{"compound": "SbICl2", "space_group": "P-1", "system": "(121) surface", "method": "ML-r²SCAN+rVV10", "valence band maximum below the vacuum level [eV]": 6.9}
{"compound": "SrB2Se4", "space_group": "Cc, no. 9", "system": "(100) surface", "method": "ML-r²SCAN+rVV10", "valence band maximum below the vacuum level [eV]": 5.5}
{"compound": "Si9O2Cl6", "space_group": "P21", "system": "(10-3) surface", "method": "ML-r²SCAN", "valence band maximum below the vacuum level [eV]": 5.4}
{"compound": "Fr2TeSe4", "space_group": "C2/m, no. 12", "system": "(110) surface", "method": "ML-r²SCAN+rVV10", "valence band maximum below the vacuum level [eV]": 3.5}
{"compound": "VKO3", "space_group": "Pbcm, no. 57", "system": "(120) surface", "method": "ML-r²SCAN+rVV10", "valence band maximum below the vacuum level [eV]": 7.2}
{"compound": "ScGa11Al4P16", "space_group": "I-42m", "system": "(001) surface", "method": "ML-r²SCAN", "valence band maximum below the vacuum level [eV]": 5.4}
{"compound": "Tb2CCl2", "space_group": "R-3m, no. 166", "system": "(01-18) surface", "method": "ML-r²SCAN+rVV10", "remark": "4f levels left out", "valence band maximum below the vacuum level [eV]": 4.5}
{"compound": "ordered GaSe0.5Te0.5", "space_group": "Pmn2_1, no. 31", "system": "(001) surface", "method": "ML-r²SCAN+rVV10", "valence band maximum below the vacuum level [eV]": 5.3}